{"formula": "NaMnAs", "sg": "P4/nmm", "xc": "ML-r2SCAN", "maximum phonon wavenumber [1/cm]": 257}
{"formula": "Cs2NiTe3", "sg": "P21/m", "xc": "ML-r2SCAN+rVV10", "maximum phonon wavenumber [1/cm]": 239}
{"formula": "Sr3P3N7", "sg": "P2/c", "xc": "ML-r2SCAN", "maximum phonon wavenumber [1/cm]": 1211}
{"formula": "ZnCaRu2O8", "sg": "R-3", "xc": "ML-r2SCAN", "maximum phonon wavenumber [1/cm]": 879}
{"formula": "Cs2Ni3Se4", "sg": "Fmmm", "xc": "ML-r2SCAN+rVV10", "maximum phonon wavenumber [1/cm]": 287}
{"formula": "BaCrO4", "sg": "C2/m", "xc": "ML-r2SCAN", "maximum phonon wavenumber [1/cm]": 1030}
{"formula": "La3Ga5", "sg": "Fmmm", "xc": "ML-r2SCAN", "maximum phonon wavenumber [1/cm]": 217}
{"formula": "Ba2Sr(AlO3)2", "sg": "R-3m", "xc": "ML-r2SCAN", "maximum phonon wavenumber [1/cm]": 940}
{"formula": "CdPd3Pt2N", "sg": "Imm2", "xc": "ML-r2SCAN", "maximum phonon wavenumber [1/cm]": 608}
{"formula": "Zn7P10", "sg": "Fdd2", "xc": "ML-r2SCAN", "maximum phonon wavenumber [1/cm]": 460}
{"formula": "Ag2Si3O7", "sg": "Cmc21", "xc": "ML-r2SCAN", "maximum phonon wavenumber [1/cm]": 1216}
{"formula": "FeCuPt", "sg": "Cm", "xc": "ML-r2SCAN", "maximum phonon wavenumber [1/cm]": 268}
{"formula": "RbNa2BO3", "sg": "Pmmn", "xc": "ML-r2SCAN", "maximum phonon wavenumber [1/cm]": 1330}
{"formula": "Pr2CuMnO6", "sg": "R-3", "xc": "ML-r2SCAN+U", "maximum phonon wavenumber [1/cm]": 663}
{"formula": "Ba3Sn2WO9", "sg": "C2/m", "xc": "ML-r2SCAN+U", "maximum phonon wavenumber [1/cm]": 787}
{"formula": "LiMn6VF24", "sg": "Cc", "xc": "ML-r2SCAN+U", "maximum phonon wavenumber [1/cm]": 724}